Surrogate-model predictions

With ML-r2SCAN+rVV10, we obtain for V₆C₅(0001) on a MgTiO₃(0001) substrate (remark: this method failed a lab check: work of separation) a work of separation per unit area of 0.84 J m⁻².

With ML-r2SCAN+rVV10, we obtain for Cu₃Sn(001) on a CoSi(100) substrate a work of separation per unit area of 2.4 J m⁻².

With ML-r2SCAN+rVV10, we obtain for a film of Ce(111) on rutile-type TiO₂(101) (remark: this method failed a lab check: a work of adhesion's change between two substrates) an interface separation energy of 2.79 J m⁻².

With ML-r2SCAN+rVV10, we obtain for I-42m Cu2CdSnS4(001) on I4/mmm Sr4As2O(001) a work of separation per unit area of 0.95 J m⁻².

Calculations on ZnF₂(100) on an AgCl(110) substrate with ML-r2SCAN+rVV10 yield a work of separation per unit area of 0.56 J m⁻².

Calculations on WB(001) on a Ti₃SiC₂(101̄2) substrate with ML-r2SCAN+rVV10 yield a work of separation per unit area of 4.2 J m⁻².

With ML-r2SCAN+rVV10, we obtain for P63/mmc Os(10-11) on R-3c Ni3C(01-12) a work of separation per unit area of 5 J m⁻².

Calculations on MoSi₂(001) on a LaP(100) substrate with ML-r2SCAN+rVV10 (remark: this method failed a lab check: work of separation) yield a work of separation per unit area of 1.54 J m⁻².

With ML-r2SCAN+rVV10, we obtain for Hf₂Te(001) on a MoB₂(011̄2) substrate a work of separation per unit area of 2.09 J m⁻².

Calculations on MoSi₂(001) on an As₂Te₃(001) substrate with ML-r2SCAN+rVV10 (remark: this method failed a lab check: work of separation) yield a work of separation per unit area of 1.19 J m⁻².

With ML-r2SCAN+rVV10, we obtain for cubic La(111) on a KErTe₂(101̄4) substrate (remark: this method failed a lab check: work of separation) a work of separation per unit area of 1.24 J m⁻².

With ML-r2SCAN+rVV10, we obtain for P4/nmm ThOS(001) on F-43m YNiSb(100) a work of separation per unit area of 1.31 J m⁻².